# Output of a DFT surrogate for possibly hypothetical materials (not calculations)

We ran ML-DFT-r2SCAN on Ga2LiLa4 (R-3m, No. 166) and found that its formation energy from the elements is -0.36 eV per atom.